Estimates, from a fitted model

Columns: ML-estimated characteristic Debye temperature [kelvin]; ML-estimated melting point [K]
Li4Ti2C3O12 546 1056
orthorhombic Y2Ni3Sn5 (No. 36) 282 1353
ZrCo2Ir4 342 1936
PdZr5 267 1539
CdSiN2 556 1880
Lu6InSe2 205 1914
Ba4Ni3O10 338 1681
NaEuGaS3 250 1257